Task: estimate the ML-r2SCAN result for Al2(SeO3)3 (space group P63/m).
Answer: static dielectric constant 6.33

Task: estimate the ML-r2SCAN result for CdCu2Cl4 (space group P-42m).
Answer: static dielectric constant 6.6

Q: What does ML-r2SCAN and HSE06 give for Ti4CaSr3O12 (space group Pm)?
A: The static dielectric constant is 114.

Task: estimate the ML-r2SCAN and r2SCAN+rVV10 result for CeSbSe3 (space group Pnma).
Answer: static dielectric constant 42.9